We used a machine-learned model to estimate what the named method would give for every value below; these are not calculations or measurements. Some random noise has been added.

ML-estimated HSE06 | a complex of Ni on the Si sublattice and substitutional Na on the Si site at nearest-neighbour separation in SiGe, ordered as zinc blende (the real alloy is random) | binding energy (neutral pair relative to its separate neutral parts, positive if bound) | 0.9 eV
The full dissociation energy (cost of separating the cluster into a vacancy and individual dopants, all neutral) that ML-estimated HSE06 assigns to a cluster of two In and one Al substituted next to a vacancy in Si (Fd-3m) is 4.9 eV.
For the Au interstitial in the first coordination shell of the S interstitial in Ge (remark: all defects neutral), the ML-estimated HSE06 binding energy is 0.99 eV.
Within the ML-estimated HSE06 approximation, the capture energy (drop in energy on adding one neutral interstitial to the neutral cluster) for the Te2V complex in Si after capturing W at an interstitial site takes the value 2.39 eV.
The pair stabilization energy (energy saved by combining two neutral defects into a neutral complex) obtained with ML-estimated HSE06 for the 1NN complex of an interstitial Mn atom with vanadium substituting for Si in SiGe, ordered as zinc blende (the real alloy is random) is 1.5 eV.
Checked the ML-estimated HSE06 binding energy of the added interstitial for a vacancy with three Te on neighbouring lattice sites in Si after capturing the Zr interstitial (remark: all defects neutral) and got about 1.4 eV.
According to ML-estimated HSE06, the total complex binding energy (summed formation energies of the neutral constituents minus that of the neutral cluster) for a dopant-vacancy complex of composition TeBi3V in Si (Fd-3m) equals 8.4 eV.
Applied to Ge (Fd-3m) containing a single vanadium interstitial attached to a complex of one vacancy and one Se on adjoining lattice sites (remark: all defects neutral), ML-estimated HSE06 gives the interstitial-to-cluster binding energy as 3.2 eV.
In this work, the pair binding energy for SiGe, ordered as zinc blende (the real alloy is random) containing the In_Ge substitutional defect and the As_Si substitutional defect as nearest neighbours (remark: all defects neutral) at the ML-estimated HSE06 level is about 1.6 eV.
